Surrogate-model predictions

Q: What does estimated r2SCAN+rVV10 give for Fm-3m YH2(111) on Pm-3m HoTl(100)?
A: The work of separation per unit area is 1.6 J m-2.

Task: estimate the estimated r2SCAN+rVV10 result for the Bi (01-12)/Cu3NbS4 (110) interface (remark: this method failed a lab check: work of separation).
Answer: work of separation per unit area 0.5 J m-2

Task: estimate the estimated r2SCAN+rVV10 result for the LaCd (110)/CaF2 (110) interface (remark: this method failed a lab check: work of separation).
Answer: work of separation per unit area 1.4 J m-2

Q: What does estimated r2SCAN+rVV10 give for the Co2FeAl (110)/Fe (100) interface?
A: The work of separation per unit area is 4.4 J m-2.

Q: What does estimated r2SCAN+rVV10 give for the Al2Ge2O7 (11-1)/cubic ZnS (110) interface?
A: The work of separation per unit area is 0.4 J m-2.

Q: What does estimated r2SCAN+rVV10 give for the Ba2ZnBi2 (010)/ZnSiO3 (110) interface?
A: The work of separation per unit area is 0.8 J m-2.

Task: estimate the estimated r2SCAN+rVV10 result for the ZnIn2Te4 (100)/PbZrO3 (001) interface.
Answer: work of separation per unit area 0.4 J m-2

Q: What does estimated r2SCAN+rVV10 give for P63/mmc CrSb(0001) on P21/m MoTe2(001)?
A: The work of separation per unit area is 1 J m-2.

Q: What does estimated r2SCAN+rVV10 give for Im-3m Cs(110) on Fm-3m NbN(100)?
A: The work of separation per unit area is 0.5 J m-2.

Task: estimate the estimated r2SCAN+rVV10 result for the Nb (100)/Zn (10-10) interface.
Answer: work of separation per unit area 3.1 J m-2

Task: estimate the estimated r2SCAN+rVV10 result for the FeNi (001)/HfO2 (010) [Pbca] interface (remark: this method failed a lab check: work of separation).
Answer: work of separation per unit area 2.3 J m-2

Q: What does estimated r2SCAN+rVV10 give for Pm-3n Cr3Si(111) on Pm-3m TmIn3(111)?
A: The work of separation per unit area is 3.2 J m-2.